# Approximate values from a learned model for materials that may not exist

When Eu$_{2}$Mo$_{4}$O$_{15}$ (P$\bar{1}$, no. 2) (temperature: 300) is calculated with ML-r2SCAN meta-GGA, the κ$_{L}$ (avg., isotopically pure, 300 K, r2SCAN-BTE) is 1.29 W/(m K).

When AlInS$_{3}$ (Pbcm, no. 57) (300 K) is calculated with ML-r2SCAN+rVV10, the lattice thermal conductivity κ$_{l}$ in the absence of isotopic disorder is 2.75 W/(m K).

We ran ML-r2SCAN meta-GGA on Nb$_{2}$TeO$_{8}$ (C2/m, no. 12) (300 K) and found that its lattice thermal conductivity κ$_{l}$ in the absence of isotopic disorder is 10.2 W/(m K).

We ran ML-r2SCAN+U on MnVF$_{7}$ (C2/m, no. 12) (300 K) and found that its lattice thermal conductivity κ$_{l}$ in the absence of isotopic disorder is 1.48 W/(m K).